Within ML-HSE06+SOC, the In0.625Ga0.375As0.6875P0.3125/In0.5625Al0.4375As0.75P0.25 heterojunction, coherently strained to (001)-oriented In0.28Al0.72As (remark: this method failed a lab check) is found to have a hole barrier from the first layer into the second of 0.22 eV.
Within ML-HSE06+SOC, Cd0.625Mg0.375Se/In0.75Al0.25As on GaAs(001) (remark: this method failed a lab check) is found to have a hole barrier from the first layer into the second of -1.09 eV.